However they are worded, all statements below give machine-learned estimates of the named method's results, not calculations or measurements. Some random noise has been added.

With the ML-HSE06 functional, the neutral-state binding energy for a pair of adjacent defects in germanium comprising a single Mo atom replacing Ge and a single C interstitial works out to 2.9 eV.
In ML-HSE06, the association energy (energy released on pairing, with all species neutral) associated with the nearest-neighbour configuration of one Cr atom in place of a host Si atom and substitutional Cu on the Si site in SiGe (F-43m) is about 0.6 eV.
If you need the defect-pair binding energy for Si (Fd-3m) containing an interstitial Sc atom and a substitutional N atom as nearest neighbours (remark: all defects neutral), ML-HSE06 gives about 2.2 eV.
For reference, the ML-HSE06 pair stabilization energy (energy saved by combining two neutral defects into a neutral complex) for a pair of adjacent defects in SiGe, ordered as zinc blende (the real alloy is random) comprising the Y_Si substitutional defect and S occupying one Ge site is 2.76 eV.
[ML-HSE06] The defect-defect binding energy for interstitial Au with a substitutional Au atom as its nearest neighbour in germanium (remark: all defects neutral) is 0.8 eV.
For the first-neighbour pair formed by one Sr atom in place of a host Si atom and one Sc atom in an interstitial position in SiGe (F-43m), the binding energy (drop in energy from two distant neutral defects to one neutral pair) at the ML-HSE06 level of theory is 2.7 eV.
Density functional theory with ML-HSE06 puts the overall cluster binding energy (all species neutral, positive when more stable than the fully separated parts) for the vacancy-centred C2Sn2V cluster in silicon at about 3.0 eV.
ML-HSE06 puts the interstitial binding energy (relative to the existing neutral cluster and a distant neutral interstitial, positive if bound) for a vacancy with three Bi on neighbouring lattice sites in silicon with the Mn_i defect attached at about 1.3 eV.
For the 1NN complex of an interstitial Al atom with one S atom in place of a host Si atom in SiGe, ordered as zinc blende (the real alloy is random), ML-HSE06 gives the pairing energy (isolated neutral defects minus neutral pair, positive if bound) as 2.48 eV.
The predicted neutral-interstitial binding energy for an extra N atom between lattice sites held at the vacancy-centred Al3V cluster in Si (Fd-3m), using ML-HSE06, is about 5.6 eV.
Property: interstitial trapping energy (energy before capture minus energy after, neutral charge states throughout); system: interstitial Co held at the vacancy-centred Zn4V cluster in Ge (Fd-3m); ML-HSE06 value: about 1.4 eV.
For the 1NN complex of a single Sr atom replacing Si with the Zr_i defect in Si (Fd-3m) (remark: all defects neutral), we find the ML-HSE06 defect-pair binding energy to be about 2.8 eV.
For the pair binding energy (neutral charge states, negative if unbound) of the Sr_Ge substitutional defect and the Zr_Ge substitutional defect side by side in Ge (Fd-3m), ML-HSE06 yields 2.4 eV.
